Surrogate-model predictions

{"formula": "Ti5Se4 (100) [I4/m] deposited on TiSe2 (0001) [P-3m1]", "xc": "ML-estimated r²SCAN+rVV10", "ideal work of separation (W_sep) [J m⁻²]": 0.42}
{"formula": "Pd2B (110) [Pnnm] deposited on CdBr2 (0001) [P63mc] [4H polytype]", "xc": "ML-estimated r²SCAN+rVV10", "remark": "this method failed a lab check: work of separation", "ideal work of separation (W_sep) [J m⁻²]": 0.52}
{"formula": "AlInP2 (100) [P-4m2] [zincblende (110)] deposited on BaTe2 (112) [I4/mcm]", "xc": "ML-estimated r²SCAN+rVV10", "ideal work of separation (W_sep) [J m⁻²]": 0.74}
{"formula": "Sc2S3 (001) [Fddd] deposited on TlF (100) [Pbcm]", "xc": "ML-estimated r²SCAN+rVV10", "ideal work of separation (W_sep) [J m⁻²]": 0.34}